Estimates, from a fitted model

Columns: ML-estimated E_g [eV]; ML-estimated thermal conductivity κ [W/(cm K)]; ML-estimated Youngs modulus [GPa]; ML-estimated Debye temperature [kelvin]
Cs₃Ta₂GeS₁₁ | 2.22, 0.0078, 25.3, 170
Ga0.97As1.03Te0.3 | 0.98, 0.033, 86, 280
KIn(SnSe₃)₂ | 1.82, 0.008, 28.7, 160
CaCu₃H₆Cl₂O₆ | 2.87, 0.024, 59, 370
K2Zn0.75Cd2.25Te4 [Ibam] | 2.22, 0.0058, 27.4, 150
ZnLu₂Ge₃O₁₀ | 5.00, 0.034, 146, 410
Cd3As0.4P1.6 | 0.41, 0.019, 64, 220
MnZnH₉ | 3.87, 0.024, 32.3, 360
Ba0.98Sr0.02S | 3.78, 0.040, 66, 240
RbIn₃Ag₂Se₆ [P2₁/c] | 1.49, 0.0046, 37.1, 160
POsO | 1.66, 0.20, 370, 520
Pr0.75Ce0.25TlS2 | 1.75, 0.009, 58, 200
Sc₀.₇₅K₀.₂₅TlSe₂ | 1.05, 0.008, 55, 190
Sb₂S₂.₅₇Se₀.₄₃ | 1.48, 0.010, 39.8, 210
Bi₁.₇₃Br₉Cs₃Sb₀.₂₇ | 2.53, 0.0023, 17.9, 120
Ba₃S₇.₅Se₀.₅Ta₂ [P2/m] | 1.51, 0.0062, 63, 240
Zn₁.₈Mg₀.₂CuTeO₆ | 2.75, 0.034, 145, 440
Na₇AsS₆ [P2₁3] | 2.53, 0.012, 33.0, 290
SrLi₄O₃ | 6.31, 0.060, 138, 630
CsTi₀.₁₉W₁.₈₁O₆ | 3.26, 0.016, 100, 290
Ge0.2Te0.6Pb0.4Se0.8 | 0.71, 0.0053, 36.6, 160
Cs0.04Rb0.96I [Fm-3m] | 5.87, 0.017, 12.6, 110
Li₂CdGeSe₄ | 2.20, 0.021, 39.3, 230
BaZr0.93Fe0.07O3 | 3.21, 0.049, 230, 520
K0.9Rb0.1Cr5S8 [C2/m] | 1.09, 0.022, 95, 350
In0.9Cs0.1Sb2S4Cl | 1.86, 0.008, 37.5, 200
CaNbCd₃GaO₈ | 3.37, 0.015, 132, 380
ZnSiSb₂ | 1.18, 0.13, 83, 280
Li₀.₁Zn₁.₃₉Ge₀.₆₁Ga₀.₉N₃ [P6₃mc] | 2.83, 0.15, 228, 570
Tl₄Ge₅O₁₂ | 3.44, 0.023, 57, 250
Nb₀.₉₅Al₀.₀₅Cu₃Se₄ | 2.20, 0.033, 56, 240
BiH₃ | 2.29, 0.041, 18.6, 150